# Estimates from a network trained on simulations for materials that may not exist

Within ML-r²SCAN+rVV10, RbAcTe2 (Fm-3m) is found to have an estimated band gap of 2.1 eV.

Within ML-HSE06 with spin-orbit coupling, Sr2Ac4ZnSeS8 (P2/c) is found to have an estimated band gap of 2.5 eV.

Within ML-r²SCAN+rVV10, a-S40Sb32Se28 (remark: a learned potential made the glass) is found to have a tensile modulus of 20 GPa.

Within ML-HSE06, a Mg atom occupying an In lattice site (MgIn) in indium arsenide (InAs) (F-43m) (remark: further charges may be stable) is found to have a (0/-) thermodynamic transition level above the valence band edge of 0.0 eV.